MgGeF6·6H2O (space group P21/c, No. 14)
functional: ML-HSE06
high-frequency dielectric constant ε∞: 2.0

Ca3 F2 O12 Ta4 (space group R-3m, No. 166)
functional: ML-r2SCAN
valence-band hole effective mass: 2.5 m0

CuAuBi (space group P-3m1), (0001) surface
functional: ML-PBEsol
vacuum work function: 4.2 eV

film of K(110) on Zr-terminated CaZrO3(010)
functional: ML-r2SCAN+rVV10 with HSE06 band edges
Ec − EF at the interface: 0.7 eV

Au6 La11 Pt4 Si1 (space group P-43m, No. 215), (100) surface plane
functional: ML-RPBE
H adsorption energy (RPBE): -0.5 eV

TiOTe (space group P213)
functional: ML-r2SCAN+U
remark: without LO-TO splitting
highest-frequency Γ mode without LO–TO splitting: 479 1/cm

Ga2 Sc1 Sr3 (space group Ibam, No. 72)
functional: ML-r2SCAN
unscreened plasma frequency: 1.8 eV

K4W2O6S2·3H2O (space group C2/c, No. 15), (130) surface plane, from the bulk band edges
functional: ML-r2SCAN
ionization potential: 5.8 eV

Si2Se3S (space group Cm), P on Se's site
functional: ML-r2SCAN+rVV10 with HSE06 band edges
remark: further charges may be stable
ε(0/-1) − Ev: 1.7 eV

TaTe4(110)/LaSb(100) interface
functional: ML-r2SCAN+rVV10
remark: this method failed a lab check
work of separation W_sep: 0.5 J/m²

Mo62Zr38 metallic glass
functional: ML-r2SCAN
remark: a learned potential made the glass; the modulus is about 15% above a fully relaxed glass's
elastic modulus: 103 GPa

Al6 Ga6 Tb4 Zn1 (space group Im-3m, No. 229)
functional: ML-r2SCAN, quasi-harmonic to first order
mean linear thermal expansion coefficient at 300 K from r2SCAN: 15 ×10⁻⁶ K⁻¹

PbZrO3/LaScO3 heterojunction, strained to KTa0.5Nb0.5O3 (001)
functional: an ML model of a dielectric-dependent hybrid + spin-orbit coupling
remark: this method failed a lab check
ΔEv (PbZrO3 relative to LaScO3): 0.8 eV

LiCa(CO3)(OH) (space group Pmn21), neutral C vacancy, C-rich
functional: ML-r2SCAN
ΔEf: 6.7 eV

film of Fe(110) on MgAl2O4(001)
functional: ML-r2SCAN+rVV10 with HSE06 band edges
Ec − EF at the interface: 3.0 eV

a-ZrO2 with an Ag3Ru overlayer, with 7 O/nm² at the interface
functional: ML-r2SCAN
remark: a learned potential made the glass; this method failed a lab check
effective work function of the metal on the dielectric: 5.6 eV